Calculated results with some random noise added

With approximate DFT-HSE06, we obtain for Ga-site Al neighboring Ga-site C (Al_Ga–C_Ga) in wurtzite GaN (remark: at or just beyond a band edge in HSE06) a (+/0) donor level above the valence band of 3.38 eV. Calculations on As-site C neighboring a missing As atom (C_As–v_As) in zinc-blende AlAs (space group F-43m) with approximate DFT-HSE06 yield an E_b for (C_As-v_As)^{••} from C_As′ + v_As^{•••} (isolated defects minus complex) of 1.22 eV. With approximate DFT-HSE06, we obtain for Hf-site W neighboring a missing Zr atom (W_Hf–v_Zr) in ordered Hf0.5Zr0.5O2 (space group Pc) (alloy in an ordered configuration) (remark: the host may rearrange around W_Hf–v_Zr(+1); the host may rearrange around v_Zr(-1); v_Zr can rearrange into a lower defect; a level of W_Hf–v_Zr may be missing) an E_b for (W_Hf-v_Zr)^{•} from W_Hf^{••} + v_Zr′ (isolated defects minus complex) of 0.47 eV. Calculations on Mg-site Li neighboring O-site N (Li_Mg–N_O) in MgO (space group Fm-3m) with approximate DFT-HSE06 yield an E_b for (Li_Mg-N_O)′′ from Li_Mg′ + N_O′ (isolated defects minus complex) of -1.01 eV. Calculations on an oxygen divacancy (v_O–v_O) in monoclinic Ga2O3 with approximate DFT-HSE06 yield an E_b for (v_O-v_O)^{••} from v_O^{×} + v_O^{••} (isolated defects minus complex) of 0.77 eV. With approximate DFT-HSE06, we obtain for Ta on Hf's site next to Y on Hf's site in HfO2 (space group Pca21) (remark: some electrons of Ta_Hf–Y_Hf(-3) may be the host's own) an E_b for (Ta_Hf-Y_Hf)′′′ from Ta_Hf′′ + Y_Hf′ (isolated defects minus complex) of -0.5 eV. Calculations on Ru migration by the interstitial mechanism in YOF (space group R-3m) (rhombohedral, charge +2) with approximate DFT-HSE06 (remark: r2SCAN's barrier changed by +0.42 eV from the smaller supercell to the larger, so it may not be converged in the cell's size; In r2SCAN the search met a form with two or more host atoms on other elements' sites, 3.0 eV under the path's top; If the spin changes on the way, to 2 unpaired electrons, the barrier in r2SCAN could be as low as 4.18 eV; If the spin changes on the way, to 2 unpaired electrons, the barrier in HSE06 could be as low as 4.18 eV) yield an E_m in the (0 0 1) plane of 4.99 eV. Calculations on Al-site Ca neighboring Al-site Zr (Ca_Al–Zr_Al) in wurtzite AlN with approximate DFT-HSE06 yield a (+/0) donor level above the valence band of 0.33 eV. With approximate DFT-HSE06, we obtain for Al-site Ca neighboring Al-site Zr (Ca_Al–Zr_Al) in α-Al2O3 (space group R-3c) an E_b for (Ca_Al-Zr_Al)′ from Ca_Al′ + Zr_Al^{×} (isolated defects minus complex) of 0.07 eV. Calculations on a substitutional As impurity neighboring a native Si interstitial (As_Si–Si_i) in diamond cubic Si (space group Fd-3m) with approximate DFT-HSE06 yield a (3+/+) transition level above the valence band of 0.31 eV. Calculations on an Al-vacancy complex (Al_C–v_C) in C (space group Fd-3m) with approximate DFT-HSE06 yield a (+/0) donor level above the valence band of 0.59 eV. Calculations on Si-site Hf neighboring a missing Si atom (Hf_Si–v_Si) in quartz (SiO2) (space group P3_221) with approximate DFT-HSE06 (remark: the host may rearrange around Hf_Si–v_Si(-1); Hf_Si–v_Si can rearrange into a lower defect) yield an E_b for (Hf_Si-v_Si)′ from Hf_Si^{×} + v_Si′ (isolated defects minus complex) of 4.1 eV. Calculations on N-site O neighboring the H interstitial (O_N–H_i) in beta-Si3N4 with approximate DFT-HSE06 (remark: the host may rearrange around O_N–H_i(0)) yield a (0/2−) transition level above the valence band of 5.1 eV. With approximate DFT-HSE06, we obtain for Zr-site Si neighboring Zr-site Ti (Si_Zr–Ti_Zr) in monoclinic ZrO2 (remark: the host may rearrange around Si_Zr–Ti_Zr(+3); the host may rearrange around Ti_Zr(+2)) an E_b for (Si_Zr-Ti_Zr)^{•••} from Si_Zr^{•} + Ti_Zr^{••} (isolated defects minus complex) of 0.2 eV. With approximate DFT-HSE06, we obtain for O-site F neighboring the H interstitial (F_O–H_i) in HfSiO4 (space group I4_1/amd) (remark: the host may rearrange around F_O–H_i(-2); some electrons of F_O–H_i(-4) may be the host's own) a (2−/4−) transition level above the valence band of 6.84 eV. Calculations on C-site B neighboring Si-site B (B_C–B_Si) in 3C-SiC (space group F-43m) with approximate DFT-HSE06 yield a (0/−) acceptor level above the valence band of 1.71 eV. With approximate DFT-HSE06, we obtain for a vacancy of B next to interstitial H in h-BN (space group P63/mmc) a (−/2−) double acceptor level above the valence band of 3.54 eV. With approximate DFT-HSE06, we obtain for Cd-site Ga neighboring a missing Te atom (Ga_Cd–v_Te) in sphalerite-type CdTe a (3+/+) transition level above the valence band of 0.87 eV. With approximate DFT-HSE06, we obtain for diffusion of interstitial Ta in α-quartz GeO2 (net charge +5) (remark: r2SCAN's barrier changed by +0.38 eV from the smaller supercell to the larger, so it may not be converged in the cell's size) an E_m (3D) of 2.07 eV. With approximate DFT-HSE06, we obtain for a missing W atom neighboring the H interstitial (v_W–H_i) in 2H-WS2 (space group P6_3/mmc) an E_b for (v_W-H_i)^{×} from v_W′ + H_i^{•} (isolated defects minus complex) of 1.69 eV. Calculations on Ca-site Y neighboring Ca-site Y (Y_Ca–Y_Ca) in CaF2 (space group Fm-3m) with approximate DFT-HSE06 (remark: the host may rearrange around Y_Ca–Y_Ca(-2); the host may rearrange around Y_Ca(-1)) yield an E_b for (Y_Ca-Y_Ca)′′ from Y_Ca′ + Y_Ca′ (isolated defects minus complex) of 0.79 eV. Calculations on diffusion of interstitial Hf in bixbyite Sc2O3 (net charge +4) with approximate DFT-r2SCAN (remark: In r2SCAN another form that isn't compact lies up to 0.1 eV below the one that the barrier counts from) yield an E_m (3D) of 2.51 eV. Calculations on C migration by the interstitial mechanism in GaAs (space group F-43m) (zinc-blende, charge 0, unpaired electrons: 2) with approximate DFT-r2SCAN (remark: The search reached its limit of time before it had tried every likely hop, so a lower path is likelier than usual; If the spin changes on the way, to 0 unpaired electrons, the barrier in r2SCAN could be as low as 0.86 eV; If the spin changes on the way, to 0 unpaired electrons, the barrier in HSE06 could be as low as 0.87 eV) yield an E_m (3D) of 1.45 eV.